It is known that Cu<sub>0.5</sub>GePb<sub>1.73</sub>Sr<sub>0.02</sub>S<sub>4</sub> has an ML-estimated lattice thermal conductivity of 0.66 W/(m K).